K5H3Cl2 (space group C2/m) | ML-r2SCAN + SOC | electronic band gap at the r2SCAN+SOC level 4.19 eV
tetragonal Y8Dy5Te (space group No. 82) | ML-r2SCAN+rVV10 | elastic modulus c66 24.3 GPa
orthorhombic BaCaZnP2 (space group No. 36) | ML-r2SCAN+rVV10 and r2SCAN | magnitude of the piezoelectric charge constant under hydrostatic pressure 7.43 pC/N
orthorhombic Ni3Hf (space group No. 59) | ML-r2SCAN meta-GGA | volume-specific absorption cross-section σ_abs/V of a small sphere in H₂O (400–700 nm) 13.6 μm²/μm³
rhombohedral NaNpBr6 (space group No. 148) | ML-r2SCAN+rVV10 shifted to the HSE06 gap | ordinary refractive index at 589 nm 2.27
rhombohedral Fe4Cu3H3 (space group No. 146) | ML-r2SCAN+rVV10 | mean atomic volume 9.22 Å³ per atom
monoclinic LiCuYF6 (space group No. 12) | ML-r2SCAN shifted to the HSE06 gap | direct optical absorption onset E_onset at 1 μm⁻¹ 5.22 eV
triclinic Ba2ZrSc3AuO9 (space group No. 2) | ML-HSE06 hybrid DFT | estimated band gap with SOC 3.48 eV